Estimates, from a fitted model

# ML-estimated electron affinity [electron volts]; ML-estimated fusion temperature [K]; ML-estimated total thermal conductivity [W m⁻¹ K⁻¹]; ML-estimated static dielectric constant
CBrCl7: 4.16, 210, 1.0, 3.83
Ba$_2$Cu$_5$Sn$_2$Te$_9$: 4.12, 1000, 0.9, 14.7
Ba$_{1.75}$Li$_{0.5}$SiSe$_{3.2}$S$_{0.8}$: 2.28, 1400, 0.74, 11.0
Al$_{0.9}$B$_{0.1}$Sb: 4.05, 1200, 11, 12.9
CsMgSb: 1.74, 1200, 2.3, 11.8
CTe: 4.15, 840, 9, 15.3
PbAg$_2$GeSe$_4$: 4.48, 900, 0.32, 23.5
Zn$_{1.9}$Sn$_{0.1}$N$_2$: 3.88, 1400, 9, 13.7
Zn$_{0.9}$Ni$_{0.1}$O: 4.59, 2000, 12, 8.9
NiHgC4S4N4: 3.75, 580, 2.1, 6.3
BaIn2Te3Se: 3.67, 1200, 0.67, 11.5
CsSr$_2$SnS$_4$Cl: 2.62, 1400, 0.76, 9.9
SbCl (space group Fm$\bar{3}$m, No. 225): 4.29, 500, 1.4, 21.5
GeH6CBr3N: 3.25, 420, 1.0, 5.6
CBr: 2.94, 570, 2.7, 4.06